ML estimates for possibly hypothetical materials:

the interface of In₀.₁₂₅Al₀.₃₁₂₅Ga₀.₅₆₂₅As with Ge on a (001) Ge substrate was studied in ML-HSE06 with spin–orbit coupling (remark: this method failed a lab check), where its VBM of In₀.₁₂₅Al₀.₃₁₂₅Ga₀.₅₆₂₅As relative to Ge equals -0.69 eV.
the interface of SiGe (87.5% Ge) with SiGe (3.125% Ge) on a (110) Si substrate was studied in ML-HSE06 with spin–orbit coupling (remark: this method failed a lab check), where its VBM of Si₀.₁₂₅Ge₀.₈₇₅ relative to Si₀.₉₆₈₇₅Ge₀.₀₃₁₂₅ equals 0.91 eV.
In0.4375Ga0.5625As/GaAs0.1875Sb0.8125 on GaSb(001) was studied in ML-HSE06 with spin–orbit coupling (remark: this method failed a lab check), where its VBM of In₀.₄₃₇₅Ga₀.₅₆₂₅As relative to GaAs₀.₁₈₇₅Sb₀.₈₁₂₅ equals -0.33 eV.
the interface of ZnMgTe (18.75% Zn) with Zn₀.₁₈₇₅Mg₀.₈₁₂₅Se₀.₂₅Te₀.₇₅ on a (001) CdSe₀.₁₂₅Te₀.₈₇₅ substrate was studied in ML-HSE06 with spin–orbit coupling (remark: this method failed a lab check), where its VBM of Zn₀.₁₈₇₅Mg₀.₈₁₂₅Te relative to Zn₀.₁₈₇₅Mg₀.₈₁₂₅Se₀.₂₅Te₀.₇₅ equals 0.03 eV.
Within ML-HSE06 with spin–orbit coupling, the interface of GeSn (3.125% Sn) with Si on a (001) Si₀.₁₈₇₅Ge₀.₈₁₂₅ substrate (remark: this method failed a lab check) is found to have a VBM of Ge₀.₉₆₈₇₅Sn₀.₀₃₁₂₅ relative to Si of 0.70 eV.
the interface of ZnCdTe (62.5% Zn) with AlGaSb (12.5% Al) on a (001) Zn₀.₇₅Cd₀.₂₅Te substrate was studied in ML-HSE06 with spin–orbit coupling (remark: this method failed a lab check), where its VBM of Zn₀.₆₂₅Cd₀.₃₇₅Te relative to Al₀.₁₂₅Ga₀.₈₇₅Sb equals -0.67 eV.
the interface of In₀.₁₂₅Ga₀.₈₇₅As₀.₁₈₇₅P₀.₈₁₂₅ with AlAsP (50% P) on a (110) GaAs₀.₅P₀.₅ substrate was studied in ML-HSE06 with spin–orbit coupling (remark: this method failed a lab check), where its VBM of In₀.₁₂₅Ga₀.₈₇₅As₀.₁₈₇₅P₀.₈₁₂₅ relative to AlAs₀.₅P₀.₅ equals 0.41 eV.
Within ML-HSE06 with spin–orbit coupling, the interface of GaN with InAlN (31.25% In) on a (0001) ZnO substrate (remark: this method failed a lab check) is found to have a VBM of GaN relative to In₀.₃₁₂₅Al₀.₆₈₇₅N of 0.10 eV.
the interface of CdMgSe (62.5% Cd) with InAlAs (37.5% In) on a (001) InP substrate was studied in ML-HSE06 with spin–orbit coupling (remark: this method failed a lab check), where its VBM of Cd₀.₆₂₅Mg₀.₃₇₅Se relative to In₀.₃₇₅Al₀.₆₂₅As equals -0.87 eV.
Within ML-HSE06 with spin–orbit coupling, the interface of GaAsSb (31.25% Sb) with AlPSb (25% Sb) on a (110) Ge substrate (remark: this method failed a lab check) is found to have a VBM of GaAs₀.₆₈₇₅Sb₀.₃₁₂₅ relative to AlP₀.₇₅Sb₀.₂₅ of 0.84 eV.
Si0.5625Ge0.4375/Zn0.75Cd0.25S on GaAs(001) was studied in ML-HSE06 with spin–orbit coupling (remark: this method failed a lab check), where its VBM of Si₀.₅₆₂₅Ge₀.₄₃₇₅ relative to Zn₀.₇₅Cd₀.₂₅S equals 1.56 eV.
Within ML-HSE06 with spin–orbit coupling, the interface of In₀.₅₆₂₅Al₀.₁₈₇₅Ga₀.₂₅As₀.₅P₀.₅ with GaAsSb (50% Sb) on a (001) In₀.₈₁₂₅Al₀.₁₈₇₅P substrate (remark: this method failed a lab check) is found to have a VBM of In₀.₅₆₂₅Al₀.₁₈₇₅Ga₀.₂₅As₀.₅P₀.₅ relative to GaAs₀.₅Sb₀.₅ of -0.75 eV.